Estimated by a model fitted to DFT

θ-Al2O3 [C2/m], first-neighbour pair formed by Be occupying one Al site and the O_Al substitutional defect by ML-predicted HSE06 -> binding energy of the pair in charge state -3 -0.4 eV